Learned estimates of DFT results for possibly hypothetical materials.

[ML-r2SCAN+rVV10] tetragonal Hf22B30AsRh11 (I4/mmm): reflectance (λ = 633 nm) = 51.5 %
[ML-r2SCAN with HSE06 band edges] CeTh2N4 (Pbam), Ce on Th's site, in the growth that favours it most (remark: further charges may be stable): formation energy E_f of the defect with charge -1 for a Fermi level at the top of the valence band = 2.30 eV
[ML-DFT-r2SCAN] orthorhombic YMg5Ag (Cmcm): C13 = 35 GPa
[ML-DFT-r2SCAN] cubic Lu2Ni2O7 (Fd-3m): bulk modulus = 220 GPa